Estimates, from a fitted model

# ML-estimated Debye temperature [K]; ML-estimated linear expansion coefficient [10⁻⁶/K]; ML-estimated thermal conductivity [W/(m K)]; ML-estimated average atomic volume [Å³]
As2CaSr: 270, 15.9, 1.82, 28
EuNi2: 239, 14.1, 13.3, 16.0
YbGe3: 292, 16.1, 18.7, 19.6
Ta0.08Sc0.92Rh3B [#221]: 395, 8.4, 19.3, 13.5
SnTePbS: 170, 18.0, 0.52, 29
Cu2.016Ag0.084Zn1.03Ge0.42Si0.54Se4: 263, 9.8, 1.49, 22
Sr5In4C5: 261, 13.7, 4.83, 23
Na3Fe3Sb2As5: 248, 21.8, 2.30, 21
Cs2SrMg2Ge2: 176, 24.9, 0.77, 35
SiSnTe3: 149, 13.7, 1.27, 31
O7PrSr2TiZn4: 394, 13.5, 1.32, 14.0
La11Pd4Mg9: 192, 13.5, 4.53, 28
YRuSb: 290, 10.9, 11.4, 21
BaSiP: 288, 11.1, 2.30, 28
CsCuTiCr3: 227, 20.0, 5.2, 21
Ni2Bi: 217, 14.6, 15.3, 15.4
LuFe3C2: 405, 9.7, 8.8, 11.3
AlFe6Pt3N7: 435, 8.3, 11.3, 10.6
Ir4H2GdS3: 250, 9.1, 5.8, 14.8
Cs0.25Rb0.75Br: 135, 40.9, 1.17, 41
LaNi: 170, 14.0, 19.1, 23
TiPd2Mg: 261, 15.4, 14.9, 15.7
Ba4EuTl3O10: 260, 10.9, 1.36, 17.5
TiCoNi: 415, 11.0, 12.8, 12.5